Estimates, from a fitted model

# ML-estimated refraction index; ML-estimated fusion temperature [kelvins]; ML-estimated Young's modulus [GPa]; ML-estimated volume modulus [GPa]
PH4CoCl3 [P6_3/mmc, no. 194]: 1.8, 450, 26.2, 16
Cd2Ag2Se3O12: 1.8, 870, 53, 61
Bi14Se5O36 [C2, no. 5]: 2.2, 1100, 72, 65
Sm3Ni2Sb3O14 [R-3m]: 2.0, 1900, 201, 170
Ba2MgH4N2O10: 1.6, 780, 48.7, 40
CdClH [P4/nmm, no. 129]: 1.9, 470, 24.2, 19
Dy2SiO5: 1.8, 2200, 160, 110
Pt0.96Ir0.04O2: 3.4, 1500, 215, 230
Rb3Eu(PO4)2: 1.6, 1400, 70, 54
NaGe3BO8: 1.7, 1300, 111, 80
SrNi6O7: 2.2, 2000, 204, 160
KClO7H6: 1.4, 410, 21.2, 20
SrZrSi3O9: 1.7, 1900, 151, 120
Cd3N2: 3.0, 1200, 106, 110
Cs2Mg2(SO4)3: 1.5, 1100, 57, 37
Li2CuF4: 1.4, 960, 78, 55